Compound  Method  Remark  Electron barrier [eV]
NbP (103) [I4₁md] contact to B₆O (011̄2) [R3̄m]  ML-r²SCAN+rVV10 with HSE06 band edges  this method failed a lab check  1.11
Cmcm Pd3Te2(010) on R-3m YOF(0001)  ML-r²SCAN+rVV10 with HSE06 band edges  this method failed a lab check  3.53
Zr₃AlN (010) [Cmcm] contact to AlInAs₂ (112) [P4̄m2] [zincblende (110)]  ML-r²SCAN+rVV10 with HSE06 band edges  this method failed a lab check  0.62
TiRu (100) [Pm3̄m] contact to ZnRh₂O₄ (100) [Fd3̄m]  ML-r²SCAN+rVV10 with HSE06 band edges  this method failed a lab check  1.44
YMg (110) [Pm3̄m] contact to SiGe (110) [F4̄3m]  ML-r²SCAN+rVV10 with HSE06 band edges  this method failed a lab check  0.61
TiC (100) [Fm3̄m] contact to NaErS₂ (101̄4) [R3̄m]  ML-r²SCAN+rVV10 with HSE06 band edges  this method failed a lab check; 4f levels left out  1.54
TaN (101̄1) [P6̄m2] contact to XeF₃ (101̄) [P2₁/c]  ML-r²SCAN+rVV10 with HSE06 band edges  this method failed a lab check  1.51
Cs (110) [Im3̄m] contact to SrZrN₂ (101̄4) [R3̄m]  ML-r²SCAN+rVV10 with HSE06 band edges  this method failed a lab check  -0.22
Tl (101̄0) [P6₃/mmc] contact to LiCoO₂ (101̄4) [R3̄m]  ML-r²SCAN+rVV10 with HSE06 band edges  this method failed a lab check  1.76
CuAl (101̄) [C2/m] contact to HfO₂ (111) [Fm3̄m]  ML-r²SCAN+rVV10 with HSE06 band edges  this method failed a lab check  1.10
TbHg (110) [Pm3̄m] contact to ZnTe (110) [F4̄3m]  ML-r²SCAN+rVV10 with HSE06 band edges  this method failed a lab check; 4f levels left out  0.85
TaAs₂ (100) [C2/m] contact to VFeSb (110) [F4̄3m]  ML-r²SCAN+rVV10 with HSE06 band edges  this method failed a lab check  0.56
Fm-3m Pt(111) on R-3m CdCl2(0001)  ML-r²SCAN+rVV10 with HSE06 band edges  this method failed a lab check  1.17
LaPd₃ (110) [Pm3̄m] contact to MoS₂ (0001) [R3m]  ML-r²SCAN+rVV10 with HSE06 band edges  this method failed a lab check  0.52
NbO (110) [Pm3̄m] contact to BiAlO₃ (112̄0) [R3c]  ML-r²SCAN+rVV10 with HSE06 band edges  this method failed a lab check  0.54
LaH₂ (110) [Fm3̄m] contact to SnSe (010) [Cmcm]  ML-r²SCAN+rVV10 with HSE06 band edges  this method failed a lab check  -0.31
Mn₂Au (001) [I4/mmm] contact to SrTe (100) [Fm3̄m]  ML-r²SCAN+rVV10 with HSE06 band edges  this method failed a lab check  0.63
Fm-3m Pt(100) on P21/c NdSe2(100)  ML-r²SCAN+rVV10 with HSE06 band edges  this method failed a lab check; 4f levels left out  -0.06
Ni (100) [Fm3̄m] contact to MgTe (101̄0) [P6₃mc], coincidence cell 3  ML-r²SCAN+rVV10 with HSE06 band edges  this method failed a lab check  1.61
LaGa₂ (101̄2) [P6/mmm] contact to RuAs₂ (101) [Pnnm]  ML-r²SCAN+rVV10 with HSE06 band edges  this method failed a lab check  0.45
Cmcm Hf3AlN(001) on P-6m2 InSe(0001), fit 2  ML-r²SCAN+rVV10 with HSE06 band edges  this method failed a lab check  0.64
TaN (101̄0) [P6̄2m] contact to Ga₂O₃ (011̄2) [R3̄c], coincidence cell 2  ML-r²SCAN+rVV10 with HSE06 band edges  this method failed a lab check  0.66
Y₂C (101̄4) [R3̄m] contact to BaO (100) [Fm3̄m]  ML-r²SCAN+rVV10 with HSE06 band edges  this method failed a lab check  -0.06
Pnma Ni2Si(100) on Cc Ga2Se3(010)  ML-r²SCAN+rVV10 with HSE06 band edges  this method failed a lab check  1.04